# Properties predicted by machine learning for possibly hypothetical materials

According to ML-r2SCAN, Na2ZrSe3 (space group C2/m) has a Fröhlich electron-phonon coupling parameter for holes of 2.0.
According to ML-r2SCAN+rVV10 and r2SCAN, CLLC (Cs2LiLaCl6) (space group R-3m) has a Fröhlich electron-phonon coupling parameter for holes of 9.
According to ML-r2SCAN, MgAlGeH (space group P3m1) has a Fröhlich electron-phonon coupling parameter for holes of 0.5.
According to ML-r2SCAN, Ba2Sb2O7 (space group Fd-3m) has a Fröhlich electron-phonon coupling parameter for holes of 4.
According to ML-r2SCAN+rVV10 and r2SCAN, CsKS (space group Pnma) has a Fröhlich electron-phonon coupling parameter for holes of 6.
At the ML-r2SCAN+rVV10 and r2SCAN level, Ge2OS (space group P21/m) shows a Fröhlich electron-phonon coupling parameter for holes of 1.1.
According to ML-r2SCAN, BaZn2P2 (space group P-3m1) has a Fröhlich electron-phonon coupling parameter for holes of 0.6.
At the ML-r2SCAN level, La2AgAlSe5 (space group Cmc21) shows a Fröhlich electron-phonon coupling parameter for holes of 1.7.
At the ML-r2SCAN level, Sr(C2O4)(OH)2 (space group C2/c) shows a Fröhlich electron-phonon coupling parameter for holes of 10.
According to ML-r2SCAN, Mn4FeAs3Se4 (space group Ama2) has a Fröhlich electron-phonon coupling parameter for holes of 0.5.
According to ML-r2SCAN, Li3AsO4 (space group P2/c) has a Fröhlich electron-phonon coupling parameter for holes of 5.
According to ML-r2SCAN, LiLaAs2O7 (space group C2) has a Fröhlich electron-phonon coupling parameter for holes of 7.
At the ML-r2SCAN+rVV10 and r2SCAN level, BiAsS3 (space group Pnma) shows a Fröhlich electron-phonon coupling parameter for holes of 1.7.
According to ML-r2SCAN, Sr2SO5 (space group I4mm) has a Fröhlich electron-phonon coupling parameter for holes of 8.
At the ML-r2SCAN level, M'-terbium tantalate shows a Fröhlich electron-phonon coupling parameter for holes of 3.
According to ML-r2SCAN, Er3CuSiS7 (space group P63) has a Fröhlich electron-phonon coupling parameter for holes of 1.8.
At the ML-r2SCAN level, LaAu3Ga4O12 (space group Im-3) shows a Fröhlich electron-phonon coupling parameter for holes of 2.7.
According to ML-r2SCAN, Zr4GeTa2O14 (space group C2/c) has a Fröhlich electron-phonon coupling parameter for holes of 5.
At the ML-r2SCAN+rVV10 and r2SCAN level, K3Rb5Ag7Bi5 (space group R-3m) shows a Fröhlich electron-phonon coupling parameter for holes of 1.7.
According to ML-r2SCAN, Si5H16C5N4O2 (space group P63/mcm) has a Fröhlich electron-phonon coupling parameter for holes of 4.
At the ML-r2SCAN level, Sr6CaPu(BO3)6 (space group R-3) shows a Fröhlich electron-phonon coupling parameter for holes of 12.
According to ML-r2SCAN, ZrPtO4 (space group Pma2) has a Fröhlich electron-phonon coupling parameter for holes of 2.3.
At the ML-r2SCAN level, Lu3TaO7 (space group P-1) shows a Fröhlich electron-phonon coupling parameter for holes of 5.
At the ML-r2SCAN+rVV10 and r2SCAN level, Ca2TeSe (space group R3m) shows a Fröhlich electron-phonon coupling parameter for holes of 2.2.